cubic Y3KF10 | ML-hybrid DFT (HSE06) | predicted Eg (direct): 9.27 eV
LaBaBO3F2 [P-62c, hexagonal] | ML-hybrid DFT (HSE06) | predicted Eg (direct): 7.18 eV